GeSeS (P-6m2, no. 187) by ML-r²SCAN shifted to the HSE06 gap + spin-orbit coupling → optical absorption edge at 10 μm⁻¹ (direct transitions only) 2.93 eV
BaSrGa4 (F-43m) by ML-r²SCAN → perceptual lightness L* 84.0
ErCu3O2(SeO3)2Br (Pmmn, no. 59), at 300 K by ML-r²SCAN → volumetric heat capacity at constant volume 2.37 MJ/(m³ K)
P63/mmc La(0001) on Cmc21 Si2N2O(100), fit 2 by ML-r²SCAN+rVV10 → interfacial dipole -3.95 eV
Ba3Nd2USe9 (P-3m1, no. 164) by ML-r²SCAN → in-plane (ab) hole effective mass 0.88 m_0
Tl2PbTiS4 (C2/c, no. 15) by ML-r²SCAN → estimated smallest direct band-gap energy E_g,dir 1.89 eV
Ba2YSbO6 (Fm-3m, no. 225), (110) slab, from the bulk band edges by ML-r²SCAN → conduction band minimum below the vacuum level 1.38 eV
Li2NbV3Sb2O16 (C2/m, no. 12) by ML-r²SCAN shifted to the HSE06 gap → double refraction for 589 nm light 0.101
Y5Co2O12 (P1, no. 1) by ML-r²SCAN+U → energy width of the spin-wave spectrum 8.2 meV
Hf4Mn2Ge2As9 (P1, no. 1) by ML-r²SCAN → √⟨v_F²⟩ 4.44 ×10⁵ m/s
YCr3Fe9 (Imm2, no. 44) by ML-r²SCAN → vibrational free energy at 1000 K -340 meV per atom
Ag2MgP2S6 (C2/c, no. 15) by ML-r²SCAN + spin-orbit coupling → spin splitting Δ_CB 0.0 meV
Cu2AgZn3 (P4/mmm, no. 123) by ML-r²SCAN → reflectance at a wavelength of 633 nm 91.9 %
TiVHoO6 (P42nm, no. 102) by ML-r²SCAN+U → vibrational free energy at 600 K -43 meV per atom
Nb4V6Ga3Ni5S2 (I4/mmm, no. 139) by ML-r²SCAN → solar absorptance of an opaque sample 40.8 %
Ca5MgTe6 (C2/m, no. 12), N-on-Te substitution (NTe), in the growth that favours it most by ML-r²SCAN+rVV10 with HSE06 band edges (remark: further charges may be stable) → defect formation energy at the valence band maximum (q = -1) 3.28 eV
NaSrY(AlO3)2 (R3m, no. 160) by ML-r²SCAN shifted to the HSE06 gap → n(589 nm) 1.81
RbGdMnSe3 (Cmcm, no. 63), at 300 K by ML-r²SCAN+rVV10 → lattice thermal diffusivity 1.08 mm²/s
BiFe3O4 (Pmmn, no. 59) by ML-r²SCAN+rVV10 → magnetization M 0.000 μB per atom
BaCa6Sc4 (P-6m2) by ML-r²SCAN → width of the hyperbolic frequency range 0.000 eV
Ba3IrO7 (P4/mbm, no. 127) by ML-r²SCAN → spin polarisation of the current 100 %
(H3O)MgBr3 (Imm2, no. 44) by ML-HSE → electronic polarisability 14.8 Å³ per formula unit
Ca6Al2Sb (Immm, no. 71) by ML-r²SCAN → atomic volume 32.4 Å^3/atom
La4P2Te (R-3m, no. 166) by ML-r²SCAN+rVV10 → imaginary part of the interband dielectric function at 5 eV 7.54
Tb3Au4Ge4 (Immm, no. 71) by ML-r²SCAN → density of states at the Fermi energy 0.207 per eV per atom
Sr5Pd2In (I4/mcm, no. 140) by ML-r²SCAN → longitudinal elastic wave velocity (v_l) 3.24 km/s
V6Ga2Al (P-1, no. 2) by ML-r²SCAN → elastic stiffness constant C11 245 GPa
Mg6In5Al (Immm, no. 71) by ML-r²SCAN → imaginary part of the interband dielectric function at 1.5 eV 23.4
B2MgZrO6 (P21/c) by ML-r²SCAN shifted to the HSE06 gap → optical absorption edge at 1 μm⁻¹ (direct transitions only) 6.44 eV
Li2Mn3S4 (P2/c) by ML-r²SCAN → highest zone-center longitudinal optical phonon frequency 396 1/cm
ZnGeSiO5 (Pnnm, no. 58) by ML-r²SCAN → electron DOS mass m_de 0.40 m_0
KCuCl2 (Cmcm, no. 63) by ML-r²SCAN+rVV10 shifted to the HSE06 gap → linear absorption coefficient (direct transitions, 589 nm) 0.0 per μm